Properties predicted by machine learning.

Task: estimate the ML-HSE06 result for Ag4AsP3O12 in #15.
Answer: high-frequency dielectric constant ε_∞ 3.2

Q: What does ML-r2SCAN give for NaCuTiO3 in #161?
A: The electronic dielectric permittivity ε_el (r2SCAN meta-GGA) is 5.9.

Q: What does ML-HSE06 give for ordered Ba0.75Ca0.25TiO3 in #229?
A: The high-frequency dielectric constant ε_∞ is 5.3.

Task: estimate the ML-r2SCAN+U and HSE06 result for MgMnSn2O6 in #146.
Answer: high-frequency dielectric constant ε_∞ 3.8

Task: estimate the ML-r2SCAN result for K2Ag2HfTe4 in #132.
Answer: electronic dielectric permittivity ε_el (r2SCAN meta-GGA) 5.8

Task: estimate the ML-r2SCAN result for RbIO4 in I41/a.
Answer: high-frequency dielectric constant ε_∞ 2.6

Q: What does ML-r2SCAN give for B5C2 in #14?
A: The electronic dielectric permittivity ε_el (r2SCAN meta-GGA) is 7.3.

Task: estimate the ML-HSE06 result for LuSc3O6 in #206.
Answer: high-frequency dielectric constant ε_∞ 3.9

Task: estimate the ML-r2SCAN result for InLa2O4Cl in P4/mmm.
Answer: electronic dielectric permittivity ε_el (r2SCAN meta-GGA) 4.1

Q: What does ML-PBEsol+U give for CeTh2O6 in #164?
A: The high-frequency dielectric constant ε_∞ is 6.0.

Q: What does ML-r2SCAN give for SrLa4Al6O16 in #6?
A: The electronic dielectric permittivity ε_el (r2SCAN meta-GGA) is 4.1.

Task: estimate the ML-r2SCAN result for SrMgO2 in #193.
Answer: high-frequency dielectric constant ε_∞ 3.3

Task: estimate the ML-r2SCAN and r2SCAN+rVV10 result for KBaAs in #189.
Answer: high-frequency dielectric constant ε_∞ 7.2

Task: estimate the ML-r2SCAN result for Nd2Te4O11 in C2/c.
Answer: high-frequency dielectric constant ε_∞ 4.3

Q: What does ML-HSE06 give for Cd2AuAlSe4 in #121?
A: The high-frequency dielectric constant ε_∞ is 6.7.

Task: estimate the ML-r2SCAN and r2SCAN+rVV10 result for GeAs2S5 in #52.
Answer: high-frequency dielectric constant ε_∞ 6.1

Task: estimate the ML-r2SCAN0 result for RbLiO in #64.
Answer: high-frequency dielectric constant ε_∞ 2.8

Q: What does ML-r2SCAN give for LiTbC in #194?
A: The electronic dielectric permittivity ε_el (r2SCAN meta-GGA) is 14.

Task: estimate the ML-r2SCAN result for SnSi2N2 in #36.
Answer: high-frequency dielectric constant ε_∞ 7.1

Q: What does ML-r2SCAN give for Y6PoO12 in #148?
A: The electronic dielectric permittivity ε_el (r2SCAN meta-GGA) is 4.3.

Q: What does ML-r2SCAN and r2SCAN+rVV10 give for AlOCl in Pmmn?
A: The high-frequency dielectric constant ε_∞ is 2.9.

Task: estimate the ML-r2SCAN result for Ca8As5Br in I-4.
Answer: high-frequency dielectric constant ε_∞ 7.6

Task: estimate the ML-HSE06 result for FeGa2Se3S in #1.
Answer: high-frequency dielectric constant ε_∞ 6.1

Task: estimate the ML-HSE06 result for LaSm2Zr3O9 in P21/c.
Answer: high-frequency dielectric constant ε_∞ 6.2

Task: estimate the ML-HSE06 result for BiMg4O(BO3)3 in Cm.
Answer: high-frequency dielectric constant ε_∞ 3.1

Q: What does ML-HSE06 give for ZrS2IBr in #2?
A: The high-frequency dielectric constant ε_∞ is 5.1.

Q: What does ML-r2SCAN give for CsSiAsTe in #186?
A: The high-frequency dielectric constant ε_∞ is 6.0.

Q: What does ML-r2SCAN give for ZnAl4As4Te in #82?
A: The electronic dielectric permittivity ε_el (r2SCAN meta-GGA) is 8.

Q: What does ML-HSE06 give for Ca2Al3O6F in #2?
A: The high-frequency dielectric constant ε_∞ is 2.6.

Task: estimate the ML-r2SCAN+U and HSE06 result for Y3Ga2S3O15 in #1.
Answer: high-frequency dielectric constant ε_∞ 3.1

Q: What does ML-r2SCAN give for Y2WN4 in Pc?
A: The high-frequency dielectric constant ε_∞ is 6.8.

Task: estimate the ML-r2SCAN result for K4CaMg3F12 in #166.
Answer: high-frequency dielectric constant ε_∞ 2.0